# ML estimates for materials that may not exist (not calculations)

According to ML-HSE06, a Li substitutional on Sr in Sr₂Si (Pnma, #62) (remark: further charges may be stable) has a transition level above valence band (0/-1) of 0.01 eV.
At the ML-r²SCAN level, a (210)-oriented ZnMgC surface (F4̄3m, #216) shows a surface energy of 1.17 J/m².
At the ML-r²SCAN level, TiNi6Mo4O3 (R-3m) shows a bulk modulus of 230 GPa.
According to ML-r2SCAN+U, ZnLi₂SiO₄ (Pc, #7) (remark: without LO-TO splitting) has a highest zone-center phonon of 918 cm⁻¹.
According to ML-r²SCAN, a film of VH₂ on AlGaSb₂(001) has an interface energy of 1.08 J/m².
According to ML-HSE06 + spin-orbit coupling, the In₀.₃₇₅Ga₀.₆₂₅As₀.₀₆₂₅Sb₀.₉₃₇₅/InAs₁₋ₓPₓ (x = 0.5625) interface (substrate: InAs(001)) (remark: this method failed a lab check) has a hole barrier from the first layer into the second of 0.84 eV.
According to ML-r2SCAN+rVV10 with HSE06 band edges, La₂SiO₅(010) grown on tetragonal ZrO₂(001) has a valence offset (film less substrate) of 0.81 eV.
At the ML-r2SCAN+rVV10 with HSE06 band edges level, P4/nmm CaHI(001) on Pm-3m BaZrO3(100) shows a valence offset (film less substrate) of -0.63 eV.
At the ML-r2SCAN on a learned potential's paths level, Ta migration by the vacancy mechanism in CsTaMoO6 (Imma) (charge: 2, path: the easiest) shows a migration barrier of 2.70 eV.
According to an ML model of the study of a defect (r2SCAN, against HSE06's band edges), interstitial N in NaCa2ScO4 (Cmmm) (remark: further charges may be stable) has a defect's formation energy in mid-gap, under the growth that favours it of 5.20 eV.
At the ML-r2SCAN+rVV10 level, bilayer Al2Te3 (remark: this method failed a lab check) shows a work of separation of 0.221 J/m².
At the ML-r2SCAN+U level, CrNa₃P₄O₁₀ (P4̄2m, #111) shows a shear modulus of 19.3 GPa.
According to an ML model of a dielectric-dependent hybrid + spin-orbit coupling, the β-(InₓGa₁₋ₓ)₂O₃ (x = 0.25)/β-Al₀.₅In₀.₂₅Ga₁.₂₅O₃ interface (substrate: β-Al₀.₇₅Ga₁.₂₅O₃(010)) (remark: this method failed a lab check) has a hole barrier from the first layer into the second of -0.03 eV.
According to an ML model of a learned potential, amorphous silicon yttrium titanium oxynitride (Y/(Si+Y+Ti) = 0.44, Ti/(Si+Y+Ti) = 0.05, N/(N+O) = 0.12) has a density of 3.80 g/cm³.
At the ML-r2SCAN on a learned potential's paths level, Sr migration by the vacancy mechanism in Sr3Ho(CN2)2F5 (Cm) (charge: 2, path: the easiest) shows a migration barrier of 0.95 eV.
According to ML-r2SCAN+rVV10, amorphous Zr85Te8Zn7 oxynitride with 30% N (remark: a learned potential made the glass) has a formation energy of -2.79 eV/atom.